Estimates from a network trained on simulations for materials that may not exist:

compound, symmetry, system, functional, remark, acceptor ionization energy (0/−1) [eV]
SnO2, Pca21, B on Sn's site, ML-DFT-r2SCAN, further charges may be stable, 1.49
BaSO4, Cmcm, Cl on O's site, ML-r²SCAN with HSE06 band edges, further charges may be stable, 3.68
magnesium gallate, No. 74, O_i defect, ML-r²SCAN with HSE06 band edges, further charges may be stable, 3.48
gallium(III) selenide, No. 9, Fe_Ga defect, ML-DFT-HSE06, further charges may be stable, 0.69
KLi2Bi3Te6, R-3m, Nb on Bi's site, ML-DD-RSH-CAM, further charges may be stable, 1.12
Ba2TeSe, No. 156, V_Se defect, ML-DD-RSH-CAM, further charges may be stable, 3.25
Lu2WO6, No. 19, H_i defect, ML-DD-RSH-CAM, further charges may be stable, 5.61
Zn3MoN4, Pmn21, interstitial N, ML-r²SCAN with HSE06 band edges, further charges may be stable, 2.18
CaIn2Te4, No. 166, O_Te defect, ML-r²SCAN+rVV10 with HSE06 band edges, further charges may be stable, 0.95
Zn2SnGeN4, No. 82, Zn_Sn defect, ML-r²SCAN with HSE06 band edges, further charges may be stable, 0.59
silver bismuth selenide, No. 166, Zr_Bi defect, ML-DFT-HSE06, further charges may be stable, 0.82
Sr4RhTaO8, No. 65, N_O defect, ML-DFT-HSE06, further charges may be stable, 0.95
Y2Mn2Te5, No. 194, Mg_Y defect, ML-DFT-HSE06, further charges may be stable, 0.03
Ba2Ca(BO3)2, No. 12, Be_B defect, ML-DFT-HSE06, further charges may be stable, 1.01
Ba3Al2P4, No. 62, V_Al defect, ML-r²SCAN with HSE06 band edges, further charges may be stable, 0.81
Sr3ZnPtO6, No. 167, Li_Sr defect, ML-r²SCAN with HSE06 band edges, further charges may be stable, 0.81
Ca3In2Te4, No. 164, F_Te defect, ML-r²SCAN+rVV10 with HSE06 band edges, further charges may be stable, 0.41
Zn3TeS2, No. 9, Li_Zn defect, ML-DD-RSH-CAM, further charges may be stable, 0.21
HgPbP14, No. 62, Ge_P defect, ML-r²SCAN with HSE06 band edges, further charges may be stable, 0.63
TiGe3O8, P21/c, Ge vacancy, ML-r²SCAN with HSE06 band edges, further charges may be stable, 1.28
Ag2CdGeTeSe3, No. 8, V_Se defect, ML-DD-RSH-CAM, further charges may be stable, 0.81
CdAu2F8, P21/c, Li on Cd's site, ML-r²SCAN with HSE06 band edges, further charges may be stable, 1.41
CsLiCdGeP4, No. 82, Y_Cs defect, ML-DD-RSH-CAM, further charges may be stable, 2.03
ZnAl4As4S, No. 160, N_S defect, ML-r²SCAN with HSE06 band edges, further charges may be stable, 0.04
Y6SeO12, No. 148, V_Y defect, ML-r²SCAN with HSE06 band edges, further charges may be stable, 1.73
Sc4C3, No. 220, Mg_Sc defect, ML-DD-RSH-CAM, further charges may be stable, 0.00
MgCdSi2P4, No. 82, Co_Mg defect, ML-DFT-HSE06, further charges may be stable, 1.73
Sr6CaHf(BO3)6, No. 148, Be_B defect, ML-r²SCAN with HSE06 band edges, further charges may be stable, 1.50
Cs2Li2CuGaSe4, No. 12, Fe_Cu defect, ML-r²SCAN+rVV10 with HSE06 band edges, further charges may be stable, 2.66
aluminum antimonide, No. 186, Co_Sb defect, ML-DFT-HSE06, further charges may be stable, 0.17
gallium selenide, No. 194, N_Se defect, ML-r²SCAN+rVV10 with HSE06 band edges, further charges may be stable, 0.25
anti-bixbyite magnesium nitride, -, Cu_Mg defect, ML-r²SCAN with HSE06 band edges, further charges may be stable, 1.61